Surrogate-model predictions

We ran ML-predicted r2SCAN+rVV10 on Pm-3m HoTl(111) on Cmcm CaAg(010) and found that its W_sep is 1.51 J/m2.
We ran ML-predicted r2SCAN+rVV10 on Pm-3m CoAl(110) on F-43m CdS(110) (remark: this method failed a lab check: work of separation) and found that its W_sep is 1.7 J/m2.
We ran ML-predicted r2SCAN+rVV10 on orthorhombic CoGe₂(110) on an orthorhombic ScGe(010) substrate and found that its W_sep is 2.46 J/m2.
When monoclinic Nb₂Se₃(101̄) on an anti-K2NiF4-type Ca₄Bi₂O(001) substrate is calculated with ML-predicted r2SCAN+rVV10 (remark: this method failed a lab check: work of separation), the W_sep is 0.61 J/m2.
When cubic LaPd₃(100) on a tetragonal V₃B₂(201) substrate is calculated with ML-predicted r2SCAN+rVV10, the W_sep is 3.88 J/m2.
When hexagonal Cd(101̄0) on a hexagonal Tc(0001) substrate is calculated with ML-predicted r2SCAN+rVV10, the W_sep is 2.63 J/m2.
When cubic V₃Ge(100) on a NaCl-type KH(110) substrate is calculated with ML-predicted r2SCAN+rVV10 (remark: this method failed a lab check: work of separation), the W_sep is 1.14 J/m2.
When MgCu2-type HfMo₂(110) on a face-centered cubic Pt(110) substrate is calculated with ML-predicted r2SCAN+rVV10, the W_sep is 5.76 J/m2.
We ran ML-predicted r2SCAN+rVV10 on tetragonal NbAs(103) on a cubic YbHg(100) substrate and found that its W_sep is 2.32 J/m2.
When P-3m1 Ti2O(0001) on Pnma SrCO3(001) is calculated with ML-predicted r2SCAN+rVV10 (remark: this method failed a lab check: work of separation), the W_sep is 0.96 J/m2.
We ran ML-predicted r2SCAN+rVV10 on P63/mmc CuS(0001) on P3121 IrGe4(10-11) and found that its W_sep is 1.47 J/m2.
We ran ML-predicted r2SCAN+rVV10 on Ga(010) on Mo-ended SrMoO3(001) (cubic perovskite structure) (remark: this method has passed no lab check, and failed one on pairs that react) and found that its W_sep is 1.5 J/m2.